Surrogate-model predictions for real and hypothetical materials (not calculations):

[ML-r2SCAN+rVV10] barium oxide chloride(10-10) surface (space group P6_3mc), from the bulk band edges: E_vac − E_VBM = 6.26 eV
[ML-HSE06] C3H5N4NaO6(113) surface (space group P2_1/c), from the bulk band edges: E_vac − E_VBM = 7.52 eV
[ML-HSE06] BiRhS (space group P213), (210) surface, from the bulk band edges: E_vac − E_VBM = 5.04 eV
[ML-r2SCAN] Ru2SeS3(001) surface (space group P2_1), from the bulk band edges: E_vac − E_VBM = 5.33 eV
[ML-r2SCAN] GaZrF7(010) surface (space group P2_1/c), from the bulk band edges: E_vac − E_VBM = 11.32 eV
[ML-r2SCAN] Sr3CrO6 (space group P21/c), (010) surface, from the bulk band edges: E_vac − E_VBM = 5.59 eV
[ML-HSE06] lithium pertechnetate(001) surface (space group P-1), from the bulk band edges: E_vac − E_VBM = 9.35 eV
[ML-r2SCAN] NaPSeO5 (space group P-1), (10-1) surface, from the bulk band edges: E_vac − E_VBM = 7.11 eV
[ML-HSE06] HgZn2S3(110) surface (space group Cmc2_1), from the bulk band edges: E_vac − E_VBM = 6.47 eV
[ML-HSE06] InVO(PO4) (space group P-1), (1-20)-oriented surface, from the bulk band edges: E_vac − E_VBM = 5.93 eV
[ML-r2SCAN+rVV10] SrSe (space group P63mc), (10-10) surface, from the bulk band edges: E_vac − E_VBM = 4.88 eV
[ML-r2SCAN] BaBiO2Br(010) surface (space group Cmcm), from the bulk band edges: E_vac − E_VBM = 6.16 eV
[ML-HSE06] CaGe4O9(001) surface (space group P4/n), from the bulk band edges: E_vac − E_VBM = 6.99 eV
[ML-r2SCAN] NaInSi2O6 (space group C2/c), (110) surface, from the bulk band edges: E_vac − E_VBM = 7.69 eV
[ML-r2SCAN] Ba3O2(O2) (space group C2/m), (10-1)-oriented surface, from the bulk band edges: E_vac − E_VBM = 3.35 eV
[ML-r2SCAN] MgZnO2(11-23) surface (space group R-3m), from the bulk band edges: E_vac − E_VBM = 5.31 eV
[ML-HSE06] C10H15N3OS (space group P-1), (001) surface, from the bulk band edges: E_vac − E_VBM = 5.71 eV
[ML-HSE06] SrGa2Ta2O9(110) surface (space group Cmc2_1), from the bulk band edges: E_vac − E_VBM = 8.07 eV
[ML-r2SCAN] BaSrAl4O8(010) surface (space group Imm2), from the bulk band edges: E_vac − E_VBM = 6.72 eV
[ML-r2SCAN] Cs2AuBrF8 (space group Immm), (105) surface, from the bulk band edges: E_vac − E_VBM = 7.54 eV
[ML-HSE06] MgGa2Se2S2 (space group R-3m), (0001) surface, from the bulk band edges: E_vac − E_VBM = 6.02 eV
[ML-r2SCAN+U] SnFeCl6(01-1) surface (space group P-1), from the bulk band edges: E_vac − E_VBM = 7.05 eV
[ML-r2SCAN] Lu4MoWO12(010) surface (space group Cmc2_1), from the bulk band edges: E_vac − E_VBM = 7.49 eV
[ML-HSE06] Tl3(CS3)F(012) surface (space group P-1), from the bulk band edges: E_vac − E_VBM = 5.19 eV